| crystal | space group | system | method | remark | result |
|---|---|---|---|---|---|
| amorphous Al66Mg20Ti10Si4 oxide | - | - | an ML model of a learned potential | - | density ρ 2.97 g/cc |
| tetragonal GaAlSb2 | P-4m2 | substitutional Mg impurity at the Ga site (Mg_Ga) | ML-r2SCAN+rVV10 with HSE06 band edges | further charges may be stable | charge-state transition level (+1/0) referenced to the VBM 0.01 eV |
| cubic LaTh3CBr3 | Pm-3m | - | ML-DFT-HSE06 | - | predicted bandgap 0.00 eV |
| Cs2GeF6(111) [Fm-3m]/HgCdTe2(001) [P-4m2] [zincblende (100)] junction | - | - | ML-r2SCAN+rVV10 | this method failed a lab check | work of separation (WoS) 0.18 J m⁻² |